Machine-learning estimates, not calculations

[estimated r2SCAN+rVV10] Pnma PtGe(001) on I-42m Cu2HgSiTe4(103) (remark: this method failed a lab check: work of separation): interface separation energy = 1.13 J/m^2